Estimates, from a fitted model

Each compound, then its ML-estimated forbidden gap [electron-volts]
CuGeO$_{4}$Pt is 2.08
GaHg$_{2}$AgTe$_{4}$ is 0.33
PdSO is 1.34
LiAl$_{0.3}$Zn$_{0.7}$B$_{14}$ is 1.90
OsP$_{0.16}$Sb$_{1.84}$ is 0.34
Rb$_{2}$CuBr$_{2}$Cl$_{1.98}$F$_{0.02}$ is 1.85
Mn$_{0.45}$Zn$_{0.55}$GeN$_{2}$ is 2.66
VMg$_{2}$N$_{3}$ is 2.48